Estimates for ideal, clean interfaces

cubic Nb3Sn(100) grown on cubic Cu3VS4(100) by ML-estimated r²SCAN+rVV10 (remark: this method failed a lab check: work of separation) -> ideal work of separation (W_sep) 2.16 J/m^2
4H-CdBr2(0001) [4H polytype] grown on cubic RbI(100) by ML-estimated r²SCAN+rVV10 -> ideal work of separation (W_sep) 0.16 J/m^2
orthorhombic Ru4Si3(001) grown on tetragonal Ir3Si(001) by ML-estimated r²SCAN+rVV10 -> ideal work of separation (W_sep) 4.82 J/m^2
rock-salt HoS(100) grown on cubic FeRh(110) by ML-estimated r²SCAN+rVV10 -> ideal work of separation (W_sep) 2.05 J/m^2
cubic InP(110) grown on tetragonal KrF2(112) by ML-estimated r²SCAN+rVV10 -> ideal work of separation (W_sep) 3.84 J/m^2
P4/mbm V3B2(100) on R-3m CuCrO2(11-20) by ML-estimated r²SCAN+rVV10 (remark: this method failed a lab check: work of separation) -> ideal work of separation (W_sep) 3.24 J/m^2
trigonal Ta2C(01-11) grown on rhombohedral NaHF2(11-20) by ML-estimated r²SCAN+rVV10 (remark: this method failed a lab check: work of separation) -> ideal work of separation (W_sep) 0.8 J/m^2
P42/mnm TiO2(100) on R3c BiAlO3(11-20) by ML-estimated r²SCAN+rVV10 -> ideal work of separation (W_sep) 2.27 J/m^2
hexagonal YCu5(10-10) grown on cubic Pd3Sn(100) by ML-estimated r²SCAN+rVV10 -> ideal work of separation (W_sep) 3.78 J/m^2
film of Pd(001) on LiYF4(112) (scheelite type) by ML-estimated r²SCAN+rVV10 (remark: this method failed a lab check: a work of adhesion's change between two substrates) -> separation work 0.54 J/m^2
Au(001) on Ni2B(101) (CuAl2 structure) by ML-estimated r²SCAN+rVV10 (remark: this method has passed no lab check, and failed one on pairs that react) -> separation work 3.03 J/m^2
cubic ScAs(100) grown on cubic BaNbO3(100) by ML-estimated r²SCAN+rVV10 -> ideal work of separation (W_sep) 1.18 J/m^2
L10 MnPt(101) grown on orthorhombic FeP2(010) by ML-estimated r²SCAN+rVV10 (remark: this method failed a lab check: work of separation) -> ideal work of separation (W_sep) 2.83 J/m^2
TiO2(110) (P42/mnm) grown on hexagonal AlN(0001)A by ML-estimated r²SCAN+rVV10 -> ideal work of separation (W_sep) 1.53 J/m^2
CrB-type TaB(111) grown on cubic CoSi2(110) by ML-estimated r²SCAN+rVV10 -> ideal work of separation (W_sep) 3.89 J/m^2
film of Mg(0001) on NbN(001) (rock salt type) by ML-estimated r²SCAN+rVV10 (remark: this method has passed no lab check, and failed one on pairs that react) -> separation work 1.44 J/m^2